Estimated by a model fitted to DFT

We ran ML-predicted HSE06 on the Ga_O-Li_i complex in hexagonal La2O3 in P-3m1 and found that its equilibrium binding energy at mid-gap is -0.06 eV.
When an interstitial Li atom in the first coordination shell of one Na atom in an interstitial position in α-Al2O3 is calculated with surrogate HSE06 (remark: shallow levels aren't counted), the transition level below conduction band (+2/0) is 1.3 eV.
When S on O's site next to a vacancy of O in alpha-quartz GeO2 is calculated with ML-predicted HSE06, the energy gain upon S_O(+1) + v_O(+2) → S_O–v_O(+3) is -0.55 eV.
When C on Al's site next to Mn on Al's site in w-AlN is calculated with ML-predicted HSE06, the Fermi-level-dependent binding energy at the conduction band's bottom is -0.53 eV.
When C on the P sublattice next to a vacancy left by a missing Ga atom in zinc-blende GaP is calculated with ML-predicted HSE06, the defect-pair binding energy for C_P(-1) + v_Ga(0) + 2 h⁺ → C_P–v_Ga(+1) is 1.45 eV.
When a complex of beryllium at a hafnium site and sulfur replacing an oxygen atom in monoclinic HfO2 in P21/c is calculated with ML-predicted HSE06 (remark: shallow levels aren't counted), the ε(+4/+2) referenced to the valence band edge is 1.58 eV.
We ran surrogate r2SCAN on interstitial F diffusion in AlAs in F-43m (zinc-blende, charge +1) and found that its activation energy for migration is 1.42 eV.
When a complex of a Nb_Al substitution and an extra, interstitial Co atom in rhombohedral LaAlO3 is calculated with ML-predicted HSE06, the binding energy (positive if they attract) (Nb_Al(+2) + Co_i(+1) → Nb_Al–Co_i(+3)) is -0.06 eV.
When a nearest-neighbor pair of a Fe_i interstitial and Na on the Mg site in MgO in Fm-3m is calculated with surrogate HSE06, the binding energy (attraction positive) for Na_Mg(-1) + Fe_i(0) → Na_Mg–Fe_i(-1) is 0.21 eV.
We ran ML-predicted r2SCAN on Re on interstitial sites in charge state +2 in InGaAs2 in P-4m2 (ordered zinc-blende) and found that its activation energy for migration is 0.92 eV.
When a nearest-neighbor pair of substitutional Ni on the Zr sublattice and a Cu_Zr substitution in baddeleyite (ZrO2) is calculated with surrogate HSE06, the pair binding energy at total charge -2 is 0.76 eV.
We ran ML-predicted HSE06 on Zr in place of one Si atom paired with a Fe interstitial in alpha-quartz SiO2 in P3221 and found that its binding energy of the pair in charge state +1 is 0.26 eV.
We ran ML-estimated HSE06 on the C_N-Zn_Si pair in β-Si3N4 (remark: shallow levels aren't counted) and found that its thermodynamic charge transition level (-2/-3) from the valence band is 3.92 eV.
When a nearest-neighbor pair of sodium substituting for indium and substitutional silver on the indium sublattice in crystalline InGaZnO4, with Ga and Zn ordered in rows is calculated with surrogate HSE06, the binding energy of the complex formed via Ag_In(+1) + Na_In(0) → Ag_In–Na_In(+1) is 0.6 eV.
When Hf at a site normally held by Ga and a single Zn atom replacing Ga on neighbouring sites in wurtzite GaN is calculated with ML-predicted HSE06, the binding energy (positive if they attract) (Hf_Ga(+1) + Zn_Ga(-1) → Hf_Ga–Zn_Ga(0)) is 0.57 eV.
When Sb on Si's site next to interstitial C in 4H-SiC in P63mc is calculated with ML-predicted HSE06 (remark: shallow levels aren't counted), the E_C − ε(+3/+2) is 2.77 eV.
When Cd on In moving with a neighbouring V_In with charge -4 in In2O3 in Ia-3 (bixbyite) is calculated with surrogate r2SCAN, the migration energy is 2.14 eV.
When the Re_Sn-Si_Sn pair in litharge-type SnO is calculated with estimated HSE06 (remark: shallow levels aren't counted), the +3/+2 charge-state transition energy above the VBM is 0.22 eV.
When substitutional tellurium complexed with interstitial vanadium in diamond cubic silicon is calculated with estimated HSE06 (remark: shallow levels aren't counted), the (0/+) defect level above the top of the valence band is 1.05 eV.
When Se on Ta moving with a neighbouring V_Ta in Ta (bcc) is calculated with ML-estimated r2SCAN, the migration enthalpy is 1.09 eV.
We ran ML-estimated HSE06 on the Al_Ga-Mn_Ga complex in monoclinic Ga2O3 and found that its pair binding energy (Al_Ga(0) + Mn_Ga(0) → Al_Ga–Mn_Ga(0)) is 0.02 eV.
When a complex of As replacing a Zn atom and Ta substituting for Zn in wurtzite ZnO is calculated with surrogate HSE06 (remark: shallow levels aren't counted), the +3/+2 thermodynamic level (from VBM) is 1.7 eV.
We ran surrogate HSE06 on Cu replacing a Zn atom paired with Mg replacing a Zn atom in cubic ZnSe (remark: shallow levels aren't counted) and found that its thermodynamic +1/0 level above the valence band is 0.05 eV.
We ran ML-HSE06 on Ag on Ga's site next to Si on Sb's site in zinc-blende GaSb in F-43m (remark: shallow levels aren't counted) and found that its ε(0/-1) referenced to the valence band edge is 0.03 eV.